the (133̄) K₂TiO₃ surface (space group C2/c, monoclinic) was studied in ML-DFT-r2SCAN, where its surface energy equals 0.5 J/m2.

Within ML-r²SCAN with HSE06 band edges, the Hf₂Pd/Si(111) interface, with Te segregated at the interface (remark: this method failed a lab check) is found to have an electron barrier of 0.3 eV.

Within ML-r²SCAN with HSE06 band edges, the ZrGa₂/N-terminated diamond(110) interface (remark: this method failed a lab check) is found to have an electron barrier of 2.7 eV.

Within ML-DFT-r2SCAN, neutral V_O in BaBi₂O₅ (space group Cmcm, orthorhombic) (oxygen chemical potential at its upper limit) is found to have a formation energy of 0.5 eV.